Machine-learning estimates, not calculations

| Compound | Method | Remark | Work of separation [J/m2] |
|---|---|---|---|
| Pm-3m CoGa(111) on Pn-3m Cu2O(111) | ML-predicted r2SCAN+rVV10 | this method failed a lab check: work of separation | 2.46 |
| BeF$_2$(10$\bar{1}$1) (P3$_1$21)/InSb(110) (F$\bar{4}$3m) interface | ML-predicted r2SCAN+rVV10 | - | 0.54 |
| Ni$_3$Si(100) (Pm$\bar{3}$m)/Nb$_3$Si$_2$(100) (P4/mbm) interface | ML-predicted r2SCAN+rVV10 | - | 5.14 |
| LaMg$_3$(110) (Fm$\bar{3}$m)/HgCdTe$_2$(100) (P$\bar{4}$m2) [zincblende (110)] interface | ML-predicted r2SCAN+rVV10 | this method failed a lab check: work of separation | 1.58 |
| PrMg(100) (Pm$\bar{3}$m)/Bi$_2$In$_4$S$_9$(100) (P2$_1$/m) interface | ML-predicted r2SCAN+rVV10 | this method failed a lab check: work of separation | 2.42 |
| Ir$_2$Si(010) (Pnma)/NbGa$_3$(001) (I4/mmm) interface | ML-predicted r2SCAN+rVV10 | - | 4.32 |
| Sr(111)–Ti-terminated Ti$_2$SC(0001) interface | ML-predicted r2SCAN+rVV10 | this method has passed no lab check, and failed one on pairs that react | 1.68 |
| TiSi(110) (Pnma)/Sm$_2$O$_2$S(01$\bar{1}$1) (P$\bar{3}$m1) interface | ML-predicted r2SCAN+rVV10 | this method failed a lab check: work of separation | 1.07 |